Estimated by a model fitted to DFT

Q: What does ML-HSE06 hybrid DFT give for Fe on Y's site next to N on O's site in cubic Y2O3 (Ia-3)?
A: The binding energy Eb for n-type limit, EF = Ec (energy cost of separating the pair) is -0.25 eV.

Q: What does surrogate HSE06 hybrid DFT give for the complex formed by a substitutional silicon atom and a vanadium interstitial defect in diamond (carbon)?
A: The binding energy Eb for Si_C^{0} + vanadium_i^{1+} ⇌ (Si_C–vanadium_i)^{1+} (energy cost of separating the pair) is 0.47 eV.

Q: What does surrogate HSE06 hybrid DFT give for the complex formed by silver incorporated on the lanthanum sublattice and a chromium interstitial defect in hexagonal lanthana (P-3m1)?
A: The binding energy Eb for Ag_La^{2-} + Cr_i^{1+} ⇌ (Ag_La–Cr_i)^{1-} (energy cost of separating the pair) is 1.07 eV.

Task: estimate the surrogate HSE06 hybrid DFT result for Fe on Hf's site next to interstitial N in HfO2 (Pca21).
Answer: binding energy Eb for n-type limit, EF = Ec (energy cost of separating the pair) -0.04 eV

Q: What does estimated HSE06 hybrid DFT give for Fe on Al's site next to a vacancy of Al in theta-Al2O3 (C2/m)?
A: The binding energy Eb for Fe_Al^{0} + v_Al^{1-} ⇌ (Fe_Al–v_Al)^{1-} (energy cost of separating the pair) is 0.44 eV.

Task: estimate the ML-HSE06 hybrid DFT result for the complex formed by fluorine incorporated on the nitrogen sublattice and a missing nitrogen atom in gallium nitride.
Answer: binding energy Eb for neutral pair from neutral constituents (energy cost of separating the pair) 0.84 eV

Task: estimate the surrogate HSE06 hybrid DFT result for the complex formed by tin incorporated on the silicon sublattice and a nitrogen interstitial defect in α-quartz silica (P3_221).
Answer: binding energy Eb for Sn_Si^{0} + N_i^{1-} ⇌ (Sn_Si–N_i)^{1-} (energy cost of separating the pair) 0.67 eV

Q: What does surrogate HSE06 hybrid DFT give for Li on Ge's site next to interstitial H in alpha-quartz GeO2 (P3121)?
A: The binding energy Eb for Fermi level at the host's own trapped hole's level (energy cost of separating the pair) is 0.7 eV.

Q: What does estimated HSE06 hybrid DFT give for Si on Mo's site next to interstitial Fe in 2H-MoS2 (P63/mmc)?
A: The binding energy Eb for Si_Mo^{1-} + Fe_i^{1+} ⇌ (Si_Mo–Fe_i)^{0} (energy cost of separating the pair) is 1.93 eV.

Q: What does estimated HSE06 hybrid DFT give for the complex formed by a silicon-on-hafnium antisite defect and strontium incorporated on the hafnium sublattice in hafnium silicate (I4_1/amd)?
A: The binding energy Eb for Si_Hf^{1+} + Sr_Hf^{1+} ⇌ (Si_Hf–Sr_Hf)^{2+} (energy cost of separating the pair) is 0.96 eV.

Task: estimate the ML-HSE06 hybrid DFT result for La on In's site next to Zn on Ga's site in InGaZnO4 (P2/m) (an ordered alloy).
Answer: binding energy Eb for La_In^{0} + Zn_Ga^{1-} ⇌ (La_In–Zn_Ga)^{1-} (energy cost of separating the pair) 0.03 eV

Task: estimate the ML-estimated HSE06 hybrid DFT result for the complex formed by aluminum incorporated on the gallium sublattice and a hydrogen interstitial defect in gallium arsenide.
Answer: binding energy Eb for n-type limit, EF = Ec (energy cost of separating the pair) 0.24 eV

Task: estimate the ML-HSE06 hybrid DFT result for Mg on Si's site next to Se on Si's site in 4H-SiC (P63mc).
Answer: binding energy Eb for Mg_Si^{2-} + Se_Si^{2+} ⇌ (Mg_Si–Se_Si)^{0} (energy cost of separating the pair) 2 eV

Task: estimate the estimated HSE06 hybrid DFT result for the complex formed by indium incorporated on the tin sublattice and sodium incorporated on the tin sublattice in romarchite (tin monoxide).
Answer: binding energy Eb for In_Sn^{1-} + Na_Sn^{1-} ⇌ (In_Sn–Na_Sn)^{2-} (energy cost of separating the pair) -0.25 eV

Task: estimate the estimated HSE06 hybrid DFT result for Si on B's site next to interstitial Cr in cubic BAs (F-43m).
Answer: binding energy Eb for neutral pair from neutral constituents (energy cost of separating the pair) 0.19 eV

Task: estimate the ML-predicted HSE06 hybrid DFT result for the complex formed by a cobalt interstitial defect and a vanadium interstitial defect in cassiterite (tin dioxide).
Answer: binding energy Eb for Co_i^{2+} + vanadium_i^{2+} ⇌ (Co_i–vanadium_i)^{4+} (energy cost of separating the pair) -0.97 eV

Task: estimate the ML-predicted HSE06 hybrid DFT result for the complex formed by iodine incorporated on the oxygen sublattice and phosphorus incorporated on the titanium sublattice in anatase (titanium dioxide).
Answer: binding energy Eb for I_O^{1+} + P_Ti^{1-} ⇌ (I_O–P_Ti)^{0} (energy cost of separating the pair) 0.72 eV

Q: What does surrogate HSE06 hybrid DFT give for the complex formed by a missing aluminum atom and an iron interstitial defect in aluminum nitride?
A: The binding energy Eb for v_Al^{0} + Fe_i^{1+} ⇌ (v_Al–Fe_i)^{1+} (energy cost of separating the pair) is 3.74 eV.

Q: What does ML-predicted HSE06 hybrid DFT give for the complex formed by sulfur incorporated on the oxygen sublattice and a missing oxygen atom in bixbyite indium(III) oxide?
A: The binding energy Eb for S_O^{6+} + v_O^{2+} ⇌ (S_O–v_O)^{8+} (energy cost of separating the pair) is -2.74 eV.

Task: estimate the surrogate HSE06 hybrid DFT result for As on N's site next to S on N's site in beta-Si3N4 (P63/m).
Answer: binding energy Eb for EF = Ev + Eg/2 (energy cost of separating the pair) 0.13 eV

Q: What does surrogate HSE06 hybrid DFT give for the complex formed by arsenic incorporated on the silicon sublattice and an iron interstitial defect in zinc-blende Si0.5Ge0.5 (atomically ordered alloy)?
A: The binding energy Eb for As_Si^{1+} + Fe_i^{0} ⇌ (As_Si–Fe_i)^{1+} (energy cost of separating the pair) is 0.03 eV.